About these data: all values are estimated by a machine-learned model of the named method and are neither calculated nor measured. Some random noise has been added.

For the Ge-on-Si substitution paired with a single Na interstitial at nearest-neighbour distance in silicon (remark: all defects neutral), the defect-defect binding energy at the surrogate HSE06 level of theory is 0.2 eV.
Estimated interfacial work of separation for the TiN(001)/MoSi2(001) (molybdenum disilicide structure) stack with C at a coverage of 0.20 ML between the layers (remark: this method has passed no lab check, and failed one on pairs that react) (surrogate r2SCAN+rVV10): about 1.9 J/m2.
The surrogate r2SCAN number for the segregation energy per dopant atom of one Ag atom in an interstitial position at the interface of Si(001) with an overlayer of TaPt2 (remark: an idealized interface) is -1.8 eV.
The surrogate r2SCAN value of the relaxed work of adhesion for the TiN(001)/rock salt-type TaN(001) interface with N at 0.39 monolayer coverage (remark: not checked against measurements) is 1.2 J/m².
With the surrogate HSE06 functional, the neutral complex binding energy for a vacancy left by a missing Cd atom with the Zr-on-Cd substitution as its nearest neighbour in CdTe (F-43m) works out to 2.05 eV.
Surrogate r2SCAN+rVV10 | the W(110)/Mo-ended Mo2B(001) (CuAl2 structure) junction incorporating 0.56 ML of Cr (remark: this method has passed no lab check, and failed one on pairs that react) | work of separation (relaxed, with the impurity staying on whichever surface gives the lower energy) | about 4.94 J/m2
At the surrogate HSE06 level, the binding energy (cost of moving the two defects far apart, all species neutral) for the Fe_i defect with Bi at a site normally held by La as its nearest neighbour in hexagonal La2O3 is about 1.7 eV.
Note on In on a host lattice site located at the SiGe(001)/VIr boundary (remark: an idealized interface): segregation energy (minimum dopant energy over interface sites minus its energy within the semiconductor) with surrogate r2SCAN is -0.18 eV.
Going by surrogate r2SCAN, the dopant segregation energy (positive if the dopant prefers the semiconductor interior to every interface site) for Bi on a host lattice site at the Si(110) face beneath a layer of ZrSi (remark: an idealized interface) should be -0.6 eV.
In this work, the neutral-pair binding energy (positive when the pair is more stable than its separate neutral parts) for a pair of adjacent defects in InGaZnO4 (P2/m) comprising Si on the Ga sublattice and the Y_In substitutional defect at the surrogate HSE06 level is 0.5 eV.
With the surrogate r2SCAN functional, the segregation energy (best interface site versus semiconductor bulk, negative values favour pile-up) for N at an interstitial site placed at the Pt3Si (cementite type)-on-SiGe(001) interface (remark: an idealized interface) works out to -2.4 eV.
Surrogate r2SCAN predicts the bulk-to-interface transfer energy (dopant energy at the best interface site minus that in the semiconductor) for an interface between Re and Si(111) containing an extra O atom between lattice sites (remark: an idealized interface) to be about -0.1 eV.
Method: surrogate r2SCAN; property: interface segregation energy; structure: substitutional Be on the Si site located at the Si(001)/Ti2Cu3 boundary (remark: an idealized interface); value: -2.19 eV.
The value we adopt for the surrogate r2SCAN film-substrate work of separation (including relaxation, with the impurity remaining on the surface where it is more stable) of Ta(110) in contact with NaCl(001) (rock salt structure) across an interface containing N at 0.45 monolayer coverage (remark: not checked against measurements) is 0.1 J/m².
Our surrogate r2SCAN+rVV10 estimate of the relaxed separation work for Mg(0001) bonded to Mo2C(111) (ζ-Fe2N structure) with H at 1/4 monolayer coverage in between (remark: this method has passed no lab check, and failed one on pairs that react) is 2.64 J/m2.
Surrogate HSE06 predicts the complex binding energy (sum of the two neutral formation energies minus that of the neutral pair) for the nearest-neighbour pair of an extra Pd atom between lattice sites and substitutional As on the O site in rutile TiO2 to be about 2.25 eV.
Surrogate HSE06 pair binding energy (energy of the isolated neutral defects minus that of the neutral pair) for an interstitial Ni atom with the O_As substitutional defect as its nearest neighbour in AlAs (F-43m): 0.7 eV.
Within surrogate r2SCAN, the relaxed separation work for Ag(111) in contact with α-cristobalite-type SiO2(111) across an interface containing S at an areal density of 6.7 nm^-2 (remark: not checked against measurements) comes to 0.1 J/m².
